Machine-learning estimates, not calculations

ML-r²SCAN+rVV10 gives tetragonal TaAs(103)/fcc Ac(111) a work per unit area to separate the interface into two free surfaces of 2.44 J m⁻².
ML-r²SCAN+rVV10 gives Pca21 HfO2(100) on Pnna GeAsSe(001) a work per unit area to separate the interface into two free surfaces of 0.49 J m⁻².
ML-r²SCAN+rVV10 gives R-3m Bi(0001) on P63/mcm Hf5Al3N(0001) a work per unit area to separate the interface into two free surfaces of 1.83 J m⁻².
ML-r²SCAN+rVV10 gives hexagonal Cr2AlC(0001)/hexagonal NbN(10-10) a work per unit area to separate the interface into two free surfaces of 4.01 J m⁻².
ML-r²SCAN+rVV10 gives P-3m1 Ta2C(10-10) on Fm-3m LaTe(100) a work per unit area to separate the interface into two free surfaces of 2.13 J m⁻².
ML-r²SCAN+rVV10 gives trigonal BeF2(10-10)/cubic RuSi(110) a work per unit area to separate the interface into two free surfaces of 0.48 J m⁻².
ML-r²SCAN+rVV10 gives tetragonal PdHg(111)/cubic Yb(111) a work per unit area to separate the interface into two free surfaces of 2.83 J m⁻².
ML-r²SCAN+rVV10 gives Pnnm NiSb2(010) on P63mc AlN(10-10) (remark: this method failed a lab check: work of separation) a work per unit area to separate the interface into two free surfaces of 1.17 J m⁻².
ML-r²SCAN+rVV10 predicts that γ-Sr2GeSe4(010)/antiperovskite Sr3BiN(110) has a work per unit area to separate the interface into two free surfaces of 1.23 J m⁻².
ML-r²SCAN+rVV10 predicts that P-3m1 CaZn2As2(0001) on Fm-3m MgS(100) has a work per unit area to separate the interface into two free surfaces of 0.62 J m⁻².
ML-r²SCAN+rVV10 gives Ru(0001) on a B-terminated ReB2(0001) (rhenium diboride type) substrate (remark: this method has passed no lab check, and failed one on pairs that react) a reversible work per unit area to separate the interface into two free surfaces of 3.98 J m⁻².
ML-r²SCAN+rVV10 gives P6/mmm YCu5(0001) on I4/mmm TiAl3(101) a work per unit area to separate the interface into two free surfaces of 3.27 J m⁻².
ML-r²SCAN+rVV10 predicts that monoclinic TiS3(001)/trigonal SrGeTeO6(0001) has a work per unit area to separate the interface into two free surfaces of 0.36 J m⁻².
ML-r²SCAN+rVV10 predicts that α-Pt2Si(101)/monoclinic ScTaO4(010) (remark: this method failed a lab check: work of separation) has a work per unit area to separate the interface into two free surfaces of 0.69 J m⁻².
ML-r²SCAN+rVV10 predicts that hexagonal WC(10-11)/hexagonal YB2(10-11) has a work per unit area to separate the interface into two free surfaces of 3.28 J m⁻².
ML-r²SCAN+rVV10 gives orthorhombic CaAg(001)/cubic Fe4N(100) a work per unit area to separate the interface into two free surfaces of 2.43 J m⁻².